Estimates, from a fitted model

For each compound: ML-estimated highest zone-centre phonon frequency [cm⁻¹]; ML-estimated microhardness [GPa]; ML-estimated Debye temperature [kelvin]
V16H8S2N2F2: 1166 7.8 555
Ca2Tl6Pt3C2O18: 1168 3.2 230
Mo1.68Ge0.32Se4 (#194): 374 3.8 249
Mg0.13Cu0.87Ti2O5: 831 9 573
Cs2SiCl6: 485 0.9 136
SiYb3C: 450 4.7 242
Hf0.91Y0.09O1.909: 762 12 457
Li2Hg(WO4)2: 938 4.0 280